Rough figures, taken from calculations and perturbed at random

When a B–S defect pair (B_{C}–S_{C}) in 4H-silicon carbide is calculated with approximate HSE, the charge-state transition level (0/+1) under the CBM is 0.6 eV.